FeNi₃/Ge(111) was studied in ML-DFT-r2SCAN, where its interface energy equals 1.01 J/m².
Within ML-DFT-r2SCAN, the FeNi₃Ga₂(0001) surface (P3̄m1, No. 164) is found to have a surface energy of 1.58 J/m².
Within ML-DFT-r2SCAN, Ba₃Mg₂Cd₉Te₂O₁₂ (P2/c, No. 13) (temperature: 300) is found to have a mean lattice thermal conductivity with one isotope of each element at 300 K by the Boltzmann equation in r2SCAN of 0.95 W/(m K).
Mg₄Zr₅ (C2/m, No. 12) was studied in ML-r2SCAN, quasi-harmonic to first order, where its mean linear thermal expansion at 300 K by r2SCAN equals 11.2 10⁻⁶/K.
Within an ML model of a dielectric-dependent hybrid + SOC, the BaHf₀.₇₅Ti₀.₂₅O₃–SrZr₀.₂₅Ge₀.₇₅O₃ heterointerface, coherently strained to (001)-oriented BaHf₀.₂₅Ge₀.₇₅O₃ (remark: this method failed a lab check) is found to have a hole barrier from the first layer into the second of -0.24 eV.
Within ML-r2SCAN+rVV10, Fe(110)/YOF(0001) (remark: this method failed a lab check) is found to have a work of separation of 0.56 J/m².
Within ML-DFT-r2SCAN, Y₁₂Cu₆Ir (Im3̄, No. 204) is found to have a predicted band gap of 0.00 eV.
F on O's site in GaAs3O9 (Cc) (in the growth that favours it most) was studied in ML-r2SCAN with HSE06 band edges (remark: further charges may be stable), where its formation energy with Fermi level in mid gap equals 0.59 eV.